Rough figures, taken from calculations and perturbed at random

According to approximate HSE06, a niobium atom occupying a hafnium site next to a silicon atom occupying a hafnium site in monoclinic HfO2 (P21/c) has a binding energy (positive if they attract) (Nb_Hf(+1) + Si_Hf(+1) → Nb_Hf–Si_Hf(+2)) of 0.21 eV. According to approximate HSE06, the Be_Ga-In_Ga pair in beta-Ga2O3 has a neutral complex dissociation energy of 0.09 eV.